W₁₁Sn₈(100) [Pnma] | ML-RPBE | H adsorption energy (RPBE): -0.37 eV